Estimated by a model fitted to DFT

ML-predicted hybrid DFT (HSE06) run on carbon (C) in Fd-3m, pair made of a vanadium substitutional and a sodium interstitial finished: pair binding energy (vanadium_C′ + Na_i^{•} → (vanadium_C–Na_i)^{×}, positive means attraction) = 2.04 eV
surrogate hybrid DFT (HSE06) run on zincblende cadmium telluride, antimony diffusing interstitially, charge state -1 finished: migration barrier = 0.73 eV
estimated hybrid DFT (HSE06) run on Cu2O in Pn-3m, Sn on Cu's site next to interstitial Na (remark: shallow levels aren't counted) finished: charge-state transition level (+/0) under the CBM = 0.87 eV
surrogate hybrid DFT (HSE06) run on monoclinic hafnia, As_Hf-P_Hf associate finished: pair binding energy (As_Hf′′′ + P_Hf′ → (As_Hf–P_Hf)′′′′, positive means attraction) = 0.42 eV
ML-estimated hybrid DFT (HSE06) run on ordered zincblende In0.5Ga0.5As, platinum diffusing interstitially, charge state +2 finished: migration barrier = 0.85 eV
ML-predicted hybrid DFT (HSE06) run on α-Al2O3 in R-3c, Be on Al's site next to C on Al's site finished: pair binding energy (Be_Al^{×} + C_Al^{•} → (Be_Al–C_Al)^{•}, positive means attraction) = 1.12 eV
estimated hybrid DFT (HSE06) run on wurtzite AlN in P63mc, Mn on Al's site next to S on N's site (remark: shallow levels aren't counted) finished: charge-state transition level (+/0) referenced to the VBM = 1.79 eV
estimated hybrid DFT (HSE06) run on ordered Hf0.5Zr0.5O2 in Pc, K_Hf-Y_Hf associate, an ordered alloy (remark: shallow levels aren't counted) finished: charge-state transition level (2-/4-) referenced to the VBM = 1.9 eV